Calculated results with some random noise added

[approximate HSE06] polar orthorhombic HfO2, single N atom replacing O adjacent to the C_O substitutional defect: (0/-1) level measured from the valence band maximum = 4.07 eV
[approximate HSE06] bixbyite In2O3 (Ia-3), Ga_In-Si_In pair: pair binding energy for a Fermi level at the conduction band's bottom = -0.03 eV
[approximate HSE06] CaF2 (Fm-3m), complex of Na replacing a Ca atom and the Ca vacancy: binding energy for Na_Ca(-1) + v_Ca(-1) → Na_Ca–v_Ca(-2) = -0.07 eV
[approximate HSE06] monoclinic ZrO2, single Ca atom replacing Zr and a single C atom replacing O side by side (remark: the host may rearrange around Ca_Zr(0)): binding energy (positive if they attract) (between neutral defects) = 4.49 eV